ML estimates (not simulated directly).

When triclinic Cu2Bi3Nb2O12 (#2) is calculated with ML-HSE06 hybrid DFT, the clamped-ion dielectric permittivity ε(∞) is 6.52.
We ran ML-r2SCAN+U and HSE06 on orthorhombic C6H12CaMnO12 (#43) and found that its clamped-ion dielectric permittivity ε(∞) is 2.35.
When orthorhombic Rb2CoHfTe4 (#70) is calculated with ML-HSEsol, the clamped-ion dielectric permittivity ε(∞) is 5.53.
When orthorhombic Mg3Hf2O7 (#36) is calculated with ML-r2SCAN meta-GGA, the ion-clamped dielectric constant (r²SCAN) is 3.74.
When rhombohedral C12H10Cl2N2 (#148) is calculated with ML-r2SCAN and r2SCAN+rVV10, the clamped-ion dielectric permittivity ε(∞) is 3.04.
We ran ML-r2SCAN meta-GGA on triclinic La2TeO6 (#1) and found that its clamped-ion dielectric permittivity ε(∞) is 3.87.
We ran ML-r2SCAN and r2SCAN+rVV10 on Ba2MoSe4NF23 (P-1) and found that its clamped-ion dielectric permittivity ε(∞) is 2.44.
We ran ML-HSE06 hybrid DFT on triclinic Cr5(PO4)4 (#2) and found that its clamped-ion dielectric permittivity ε(∞) is 3.09.
When monoclinic Li3Mg2Ba2Ga3S10 (#4) is calculated with ML-r2SCAN meta-GGA, the ion-clamped dielectric constant (r²SCAN) is 4.43.
We ran ML-r2SCAN and r2SCAN+rVV10 on rhombohedral BiLaTe3 (#160) and found that its clamped-ion dielectric permittivity ε(∞) is 13.7.
We ran ML-r2SCAN and r2SCAN+rVV10 on KNaAuP (P21/m) and found that its clamped-ion dielectric permittivity ε(∞) is 8.3.
We ran ML-r2SCAN and r2SCAN+rVV10 on triclinic AsTe3 (#2) and found that its clamped-ion dielectric permittivity ε(∞) is 15.7.
When orthorhombic BiAgO2 (#63) is calculated with ML-r2SCAN meta-GGA, the clamped-ion dielectric permittivity ε(∞) is 6.23.
We ran ML-r2SCAN meta-GGA on NdHoZn2Sb2O2 (C2) and found that its ion-clamped dielectric constant (r²SCAN) is 10.5.
We ran ML-r2SCAN meta-GGA on trigonal KBaScWO6 (#156) and found that its clamped-ion dielectric permittivity ε(∞) is 4.58.
When YHoH6O6 (Fmmm) is calculated with ML-r2SCAN meta-GGA, the clamped-ion dielectric permittivity ε(∞) is 2.98.
When monoclinic LaBiO3 (#4) is calculated with ML-r2SCAN meta-GGA, the ion-clamped dielectric constant (r²SCAN) is 4.38.
We ran ML-r2SCAN meta-GGA on AgBi5S8 (C2/m) and found that its ion-clamped dielectric constant (r²SCAN) is 11.9.
We ran ML-r2SCAN meta-GGA on Al4Ge4Si4AsP3 (Cm) and found that its ion-clamped dielectric constant (r²SCAN) is 10.5.
We ran ML-HSE06 hybrid DFT on Ba2TaVO6 (Fm-3m) and found that its clamped-ion dielectric permittivity ε(∞) is 4.77.
When LaRhTeO6 (P-31c) is calculated with ML-r2SCAN meta-GGA, the clamped-ion dielectric permittivity ε(∞) is 4.55.
When LaCrTe3 (Pnma) is calculated with ML-HSE06 hybrid DFT, the clamped-ion dielectric permittivity ε(∞) is 14.0.
We ran ML-HSE06 hybrid DFT on triclinic CuW(NH3)2(OH)6 (#2) and found that its clamped-ion dielectric permittivity ε(∞) is 2.75.
We ran ML-r2SCAN meta-GGA on cubic PbSn3Ti4O12 (#204) and found that its ion-clamped dielectric constant (r²SCAN) is 7.76.